These calculated values have been blurred a little, so none is exact.

The short answer is that the approximate r2SCAN bulk-to-interface segregation energy ΔE$_{seg}$ (Si$_{0.5}$Ge$_{0.5}$ bulk reference) for interstitial fluorine at the interface of Si$_{0.5}$Ge$_{0.5}$ grown on (001)-oriented silicon (1.69×10¹⁴ cm⁻²) (remark: the alloy is an ordered stand-in) is about 0.06 eV.
The approximate r2SCAN functional places the E(impurity at interface) − E(impurity in bulk Si) for Zn in place of Ge or Si at the interface of Si0.75Ge0.25 on Si(110) (1.19×10¹⁴ per cm²) (remark: the alloy is an ordered stand-in) at -0.22 eV.
Approximate r2SCAN E(impurity at interface) − E(impurity in bulk Ge) for aluminum substituted for germanium or silicon at the interface of Ge grown on Si(110) (1.59×10¹⁴ cm⁻²): about 0.07 eV.
We consider substitutional O on the As or P site at the In$_{0.5}$Al$_{0.5}$As/InP(001) heterointerface (1.43×10¹⁴ cm⁻²), for which the approximate r2SCAN bulk-to-interface segregation energy ΔE$_{seg}$ (InP bulk reference) is -0.36 eV.
The approximate r2SCAN data give the bulk-to-interface segregation energy ΔE$_{seg}$ (In$_{0.5}$Ga$_{0.5}$As bulk reference) for substitutional Al on the Ga or In site at the In$_{0.5}$Ga$_{0.5}$As/InP(001) heterointerface (1.43×10¹⁴ cm⁻²) as -0.16 eV.
Q: What is the approximate r2SCAN E(impurity at interface) − E(impurity in bulk Ge) for beryllium replacing germanium or silicon at the interface of Si$_{0.5}$Ge$_{0.5}$ grown on (001)-oriented germanium (0.78×10¹⁴ cm⁻²) (remark: the alloy is an ordered stand-in)? A: about 0.1 eV.
Modelling interstitial oxygen at the interface of GaAs grown on (001)-oriented germanium (1.55×10¹⁴ cm⁻²) (remark: a nearly equal site gives another shift) with approximate r2SCAN, one finds that the bulk-to-interface segregation energy ΔE$_{seg}$ (GaAs bulk reference) is about -0.57 eV.
The bulk-to-interface segregation energy ΔE$_{seg}$ (Al$_{0.5}$Ga$_{0.5}$As bulk reference) obtained with approximate HSE06 for oxygen substituted for arsenic at the interface of Al$_{0.5}$Ga$_{0.5}$As grown on GaAs(001) (1.56×10¹⁴ cm⁻²) is about 0.0 eV.
When interstitial chlorine at the interface of Si$_{0.5}$Ge$_{0.5}$ grown on (001)-oriented silicon (1.69×10¹⁴ cm⁻²) (remark: the alloy is an ordered stand-in) is treated with approximate HSE06, the E(impurity at interface) − E(impurity in bulk Si) is -0.1 eV.
For the bulk-to-interface segregation energy ΔE$_{seg}$ (In$_{0.5}$Al$_{0.5}$As bulk reference) of substitutional N on the As or P site at the In$_{0.5}$Al$_{0.5}$As/InP(001) heterointerface (1.43×10¹⁴ cm⁻²), approximate HSE06 yields about 0.3 eV.
Going by approximate r2SCAN, the bulk-to-interface segregation energy ΔE$_{seg}$ (GaAs bulk reference) for Cu as an interstitial at the interface of GaAs on Ge(001) (0.78×10¹⁴ per cm²) (remark: another sort of site lies lower) should be about -0.29 eV.
If approximate r2SCAN is used for nitrogen substituted for arsenic at the interface of In$_{0.25}$Ga$_{0.75}$As grown on GaAs(001) (0.78×10¹⁴ cm⁻²), the resulting bulk-to-interface segregation energy ΔE$_{seg}$ (In$_{0.25}$Ga$_{0.75}$As bulk reference) is about 0.07 eV.
What does approximate r2SCAN give for the E(impurity at interface) − E(impurity in bulk Si) of Al_Ge or Al_Si at the Si$_{0.75}$Ge$_{0.25}$/Si(110) interface (1.19×10¹⁴ cm⁻²) (remark: the alloy is an ordered stand-in)? about -0.07 eV.
For a system consisting of Zn substituting for Si at the interface between GaP and the Si(001) substrate (1.69×10¹⁴ cm⁻²), the approximate r2SCAN E(impurity at interface) − E(impurity in bulk Si) is about -0.9 eV.
If you need the bulk-to-interface segregation energy ΔE$_{seg}$ (In$_{0.5}$Ga$_{0.5}$As bulk reference) for substitutional Se on the As or P site at the In$_{0.5}$Ga$_{0.5}$As/InP(001) heterointerface (0.72×10¹⁴ cm⁻²), approximate r2SCAN gives 0.0 eV.
Estimated E(impurity at interface) − E(impurity in bulk Ge) for interstitial Br at the Ge/Si(110) interface (1.59×10¹⁴ cm⁻²) (remark: another sort of site lies lower) (approximate r2SCAN): about 0.0 eV.
